Read every value below as a machine-learned estimate of what the stated method would give, not as a calculation or measurement. Some random noise has been added.

This section concerns the Co–Mg complex (Co_B–Mg_B) in hexagonal BN, whose pairing energy (energy released on pairing) for neutral pair from neutral constituents in ML-HSE is about 1.0 eV.
With the ML-HSE functional, the binding energy Eb for neutral pair from neutral constituents (energy cost of separating the pair) for the Zn-Cl pair (Znᵢ–Cl_Te) in zincblende ZnTe works out to 0.35 eV.
With ML-HSE, the E_b (positive means attraction) for neutral defects for the Y-C pair (Y_{La}–C_{La}) in hexagonal La2O3 is -0.27 eV.
Note on Zr<sub>Zn</sub>-Pd<sub>i</sub> in ZnO: binding energy (neutral defects, positive if bound) with ML-HSE is 1.2 eV.
Note that the ML-HSE complex binding energy (neutral defects, positive = bound) for the Hf_i–Na_i center in zinc telluride (No. 216) is 0.7 eV.
Our ML-HSE estimate of the pair dissociation energy (energy needed to split the neutral pair into isolated neutral defects) for single-layer MoSe$_2$ containing an extra F atom on the monolayer and Y substituting for Mo as nearest neighbours is about 1.41 eV.
